# Output of a DFT surrogate for materials that may not exist

With ML-r²SCAN+rVV10 with HSE06 band edges, we obtain for the Pd (100)/1L PtTe2 junction (remark: this method failed a lab check) an electron barrier height of 1.01 eV.
With ML-r²SCAN, we obtain for Zr3Sc on amorphous HfO2 (remark: a learned potential made the glass) a work of separation with slabs frozen at the interface geometry of 3.84 J/m2.
Calculations on the (10-17) facet of rhombohedral Hf8BPC4 (R-3m) with an ML model of the study of adsorption in HSE06 (starting from r²SCAN's structures) yield an E_ads(H) from HSE06 of -1.45 eV.
With ML-r²SCAN, we obtain for the (010) facet of triclinic Na18Cd11Sn9AsHS39 (P1) a surface energy per unit area of 0.33 J/m2.
Calculations on triclinic K6Zn6V5SbO24 (P1) with ML-r²SCAN yield a G-modulus of 18.8 GPa.
Calculations on tetragonal Bi2RuO6 (P42/mnm) with ML-r²SCAN yield a predicted electronic band gap of 0.00 eV.
Calculations on a-Al0.61Hf0.28Ti0.11O1.695 with ML-r²SCAN+rVV10 (remark: a learned potential made the glass) yield a gravimetric density of 5.44 g/cm^3.
With ML-r²SCAN+rVV10, we obtain for the (110) surface of Ra9Hg2Se9 (I4/mmm) a surface energy per unit area of 0.43 J/m2.
With ML-HSE06, we obtain for the (100) surface of Hf3MgHgPb2O12 (P21/c) (from the bulk band edges) an ionization potential of 7.53 eV.
With ML-r²SCAN+rVV10, we obtain for a-Ti0.49Nb0.4Zr0.06Sc0.05O2.175 (remark: a learned potential made the glass) a gravimetric density of 4.31 g/cm^3.
Calculations on amorphous As16Sb10S56Se18 with ML-HSE06 (remark: a learned potential made the glass) yield a predicted band gap (tail states excluded) of 2.23 eV.
Calculations on Tm on Ge's site in TmAgGeTe3 (P3m1) (in the growth that favours it most) with ML-r²SCAN+rVV10 with HSE06 band edges (remark: further charges may be stable) yield a midgap formation energy of 0.85 eV.
Calculations on Ru on Te's site in InGa2Te3 (C2/m) (in the growth that favours it most) with ML-r²SCAN+rVV10 with HSE06 band edges (remark: further charges may be stable) yield a midgap formation energy of 2.88 eV.
Calculations on Re(0001) on LaInO3(001) (orthorhombic perovskite structure) with ML-r²SCAN+rVV10 (remark: this method failed a lab check) yield an interfacial work of separation of 2.23 J/m2.
With ML-r²SCAN, we obtain for tetragonal InGeNbO6 (P42nm) a bulk elastic modulus of 218 GPa.
With ML-r²SCAN+rVV10, we obtain for Co(0001) on PbF2(110) (fluorite structure) (remark: this method failed a lab check) an interfacial work of separation of 0.65 J/m2.